ML-HSE06 hybrid DFT predicts that a Ba₂NdCu₂NbO₈(116) slab (No. 140) (from the bulk band edges) (remark: 4f levels left out) has an E_vac − E_VBM of 6.10 eV.
an ML model of the study of a defect (r2SCAN+rVV10, against HSE06's band edges) predicts that a Mn-for-Mo substitution in trigonal HfMo₂O₈ (No. 163) (remark: further charges may be stable) has a formation energy of the defect with the Fermi level at mid-gap, under growth conditions that favour it of 2.84 eV.
ML-r2SCAN+rVV10 with HSE06 band edges gives Fddd RuAl2(111) on P21/c TaON(100) a valence band offset Ev(RuAl₂) − Ev(TaON) of 3.15 eV.
ML-r2SCAN+rVV10 predicts that Mo(110) (Im3̄m) deposited on GaSb(110) (F4̄3m) (remark: this method failed a lab check) has an ideal work of separation (W_sep) of 2.52 J m-2.